Machine-learning estimates, not calculations

crystal & method & remark & W_sep [J/m^2] \\
\hline
KHgF3 (100) [Pm-3m] with an In (001) [I4/mmm] overlayer & ML-predicted r2SCAN+rVV10 & this method failed a lab check: work of separation & 1.5 \\
BN (111)B [F-43m] with a PdCoO2 (0001) [R-3m] overlayer & ML-predicted r2SCAN+rVV10 & this method failed a lab check: work of separation & 5 \\
ZrTe (10-10) [P-6m2] with a LaMg3 (111) [Fm-3m] overlayer & ML-predicted r2SCAN+rVV10 & - & 1.3 \\
Ag (111) on top of litharge-structured PbO (001) & ML-predicted r2SCAN+rVV10 & this method failed a lab check: a work of adhesion's change between two substrates & 0.6 \\
Pb (110) [Fm-3m] with a ZrSi2 (010) [Cmcm] overlayer & ML-predicted r2SCAN+rVV10 & - & 1.8 \\
FeP2 (001) [Pnnm] with a Sn (100) [I41/amd] overlayer & ML-predicted r2SCAN+rVV10 & this method failed a lab check: work of separation & 1.7 \\
SiTe2 (0001) [P-3m1] with a RuAl (111) [Pm-3m] overlayer & ML-predicted r2SCAN+rVV10 & - & 2.9 \\
Ti3Al (0001) [P63/mmc] with a TiAl (101) [P4/mmm] overlayer & ML-predicted r2SCAN+rVV10 & - & 4.3 \\